ML-r2SCAN+U predicts that W4O4(PO4)5 in Cc has an average electron effective mass of 6.4 m_0.
ML-r2SCAN+U predicts that tetragonal Mg2SrPtO4 in I-42m has an average electron effective mass of 0.70 m_0.
ML-r2SCAN+rVV10 gives triclinic Y6NiBr10 in P-1 an average electron effective mass of 1.34 m_0.
ML-DFT (r2SCAN) predicts that monoclinic LiAl(CN2)2 in P21/m has an average electron effective mass of 1.06 m_0.